At the ML-r2SCAN level, Ba3SrCe2O8 (P21) (remark: without LO-TO splitting) shows a highest phonon wavenumber at q = 0 (without LO–TO splitting) of 605 cm^-1.